{"compound": "melt-quenched amorphous Ge₀.₂₉Si₀.₁₆Se₀.₅₅", "method": "ML-r2SCAN+rVV10", "remark": "a learned potential made the glass", "elastic modulus [GPa]": 22.9}
{"compound": "melt-quenched amorphous silicon magnesium titanium boron oxynitride (Ti/(Si+Mg+Ti+B) = 0.11, Mg/(Si+Mg+Ti+B) = 0.1, B/(Si+Mg+Ti+B) = 0.08, N/(N+O) = 0.34)", "method": "ML-r2SCAN+rVV10", "remark": "a learned potential made the glass", "elastic modulus [GPa]": 118}
{"compound": "melt-quenched amorphous Ta₀.₄₈P₀.₃₇Si₀.₁₅O₂.₄₂", "method": "ML-r2SCAN+rVV10", "remark": "a learned potential made the glass", "elastic modulus [GPa]": 71}
{"compound": "melt-quenched amorphous Ta₀.₄Zr₀.₃₆La₀.₂₄O₂.₀₈", "method": "ML-r2SCAN+rVV10", "remark": "a learned potential made the glass", "elastic modulus [GPa]": 104}